Predictions of a model fitted to DFT for real and hypothetical materials (not simulated directly)

| compound | symmetry | functional | shear modulus G [GPa] |
|---|---|---|---|
| YBiTe₃ | Pnma | ML-r²SCAN+rVV10 | 14.9 |
| CuAlOS | Cc | ML-r²SCAN+rVV10 | 36.2 |